CoAg2(NH3)2(CN)4 in P-1, triclinic by ML-r2SCAN+rVV10 → E-modulus 28.9 GPa
Mn2Tl3Br2Cl5 in I4/mmm, tetragonal by ML-r2SCAN+U+rVV10 shifted to the HSE06 gap → estimated blueshift of the absorption onset from the bandgap 0.180 eV